Predictions of a model fitted to DFT:

We ran ML-DFT (r2SCAN) on Sc₆U₁₂Co₅Ag₆ [P2₁] and found that its predicted band gap Eg is 0.00 eV. When hexagonal Ti (0001) on tetragonal ZnGeP₂ (100) is calculated with ML-r2SCAN+rVV10 (remark: this method failed a lab check), the interfacial work of separation is 3.26 J/m2. We ran ML-r2SCAN+rVV10 on C49 ZrSi₂ (001) on chalcopyrite CuInTe₂ (001) (remark: this method failed a lab check) and found that its interfacial work of separation is 1.25 J/m2. When the In₀.₅₆₂₅Ga₀.₄₃₇₅As/In₀.₀₆₂₅Al₀.₉₃₇₅As heterojunction, (001) orientation, at the in-plane lattice constant of InP is calculated with ML-HSE06 + spin-orbit coupling (remark: this method failed a lab check), the conduction band discontinuity ΔEc (positive if higher in In₀.₀₆₂₅Al₀.₉₃₇₅As) is 0.69 eV. We ran ML-DFT (r2SCAN) on amorphous Si40Y36La24 oxynitride with 19% N (remark: a learned potential made the glass) and found that its predicted Eg including tail states is 3.44 eV. We ran ML-r2SCAN+rVV10 on Cs₄ScAl₃S₈ [R3̄m] and found that its electron effective mass is 0.96 m_e. When KCrNiCl₂F₄ [Pm] is calculated with ML-r2SCAN+U, the formation energy per atom is -2.39 eV atom⁻¹. We ran ML-r2SCAN with HSE06 band edges on Hf2Au on AlGaN2(0001) (remark: this method failed a lab check) and found that its Schottky barrier Φn is 1.42 eV. When amorphous Ga19Te81 is calculated with ML-r2SCAN+D3 (remark: a learned potential made the glass), the predicted energy gap excluding band tails is 0.92 eV. We ran ML-HSE06 + spin-orbit coupling on the In₀.₁₈₇₅Al₀.₇₅Ga₀.₀₆₂₅As₀.₉₃₇₅P₀.₀₆₂₅/Al₀.₂₅Ga₀.₇₅As₀.₈₇₅P₀.₁₂₅ heterojunction, (001) orientation, at the in-plane lattice constant of AlP₀.₆₂₅Sb₀.₃₇₅ (remark: this method failed a lab check) and found that its valence band discontinuity ΔEv (positive if higher in In₀.₁₈₇₅Al₀.₇₅Ga₀.₀₆₂₅As₀.₉₃₇₅P₀.₀₆₂₅) is -0.31 eV. We ran ML-DFT (r2SCAN) on Y2Sc4Pd6O21 [C2] and found that its formation energy per atom is -2.07 eV atom⁻¹. We ran ML-r2SCAN+rVV10 on KNaGa₂Br₈ [R3̄] and found that its electron effective mass is 0.47 m_e. When the La_Sr defect in SrSnO₃ [I4/mcm] is calculated with ML-DD-RSH-CAM (remark: further charges may be stable), the (1+/0) thermodynamic transition level above the valence band edge is 4.81 eV. When non-crystalline Sn₀.₀₉Ge₀.₃₁Se₀.₆ is calculated with ML-DFT (r2SCAN) (remark: a learned potential made the glass), the static dielectric constant is 15.9. We ran an ML model of a dielectric-dependent hybrid + spin-orbit coupling on KTaO3/PbHf0.25Sn0.75O3 on LaYO3(001) (remark: this method failed a lab check) and found that its conduction band discontinuity ΔEc (positive if higher in PbHf₀.₂₅Sn₀.₇₅O₃) is 0.32 eV. When the c-BN (001)–NbRh interface is calculated with ML-r2SCAN with HSE06 band edges (remark: this method failed a lab check), the Schottky barrier Φn is 3.37 eV.